CrNi2Ir in P42/mmc, (102) surface; an ML model of the study of adsorption in HSE06 (starting from r²SCAN+rVV10's structures); H adsorption energy (HSE06) -0.8 eV